amorphous In₂₇La₁₄As₅₉ (at.%) by ML-r2SCAN+rVV10 (remark: a learned potential made the glass) -> E_form -0.56 eV atom⁻¹
amorphous Ge₁₈Sb₁₉Te₄Se₅₉ (at.%) by ML-r2SCAN+rVV10 (remark: a learned potential made the glass) -> E_form -0.18 eV atom⁻¹
Co₈₀Si₄B₁₆ glass (at.%) by ML-r2SCAN (remark: a learned potential made the glass) -> E_form 0.03 eV atom⁻¹
amorphous Si₂₅Sb₆Te₆₉ (at.%) by ML-r2SCAN+rVV10 (remark: a learned potential made the glass) -> E_form 0.03 eV atom⁻¹
Cu₈₀Zr₁₃Ni₇ glass (at.%) by ML-r2SCAN (remark: a learned potential made the glass) -> E_form -0.02 eV atom⁻¹
amorphous Ni₈₁N₁₉ (at.%) by ML-r2SCAN (remark: a learned potential made the glass) -> E_form 0.16 eV atom⁻¹
amorphous Si₀.₆₅Mg₀.₃₅O₀.₄₈N₀.₇₈ by ML-r2SCAN+rVV10 (remark: a learned potential made the glass) -> E_form -1.80 eV atom⁻¹
amorphous Lu₂O₃–La₂O₃–Al₂O₃ (47 mol% Lu₂O₃, 31 mol% La₂O₃, 22 mol% Al₂O₃) by ML-r2SCAN+rVV10 (remark: a learned potential made the glass) -> E_form -3.63 eV atom⁻¹
amorphous HfO₂–In₂O₃–Sc₂O₃–WO₃ (66.7 mol% HfO₂, 12.7 mol% In₂O₃, 8.5 mol% Sc₂O₃, 12.1 mol% WO₃) by ML-r2SCAN+rVV10 (remark: a learned potential made the glass) -> E_form -3.20 eV atom⁻¹
amorphous Al₂O₃–CaO–SiO₂ (29.9 mol% Al₂O₃, 49.4 mol% CaO, 20.8 mol% SiO₂) by ML-r2SCAN+rVV10 (remark: a learned potential made the glass) -> E_form -3.26 eV atom⁻¹
amorphous Ga₂₇Ge₃₆Te₂₁Se₁₆ (at.%) by ML-r2SCAN+rVV10 (remark: a learned potential made the glass) -> E_form -0.15 eV atom⁻¹
amorphous B81H13N6 at 2.158 g/cm³ by ML-r2SCAN+rVV10 (remark: a learned potential made the glass) -> E_form 0.06 eV atom⁻¹
Co₇₄Zr₁₀La₁₀B₆ glass (at.%) by ML-r2SCAN (remark: a learned potential made the glass) -> E_form 0.02 eV atom⁻¹
amorphous Si₄₇N₃₉C₁₄ (2.552 g/cc) by ML-r2SCAN+rVV10 (remark: a learned potential made the glass) -> E_form -0.57 eV atom⁻¹
amorphous Ge₄₀Sb₂₈Te₂₇Se₅ (at.%) by ML-r2SCAN+rVV10 (remark: a learned potential made the glass) -> E_form 0.08 eV atom⁻¹
amorphous As13Se61Te26 by ML-r2SCAN+rVV10 (remark: a learned potential made the glass) -> E_form 0.07 eV atom⁻¹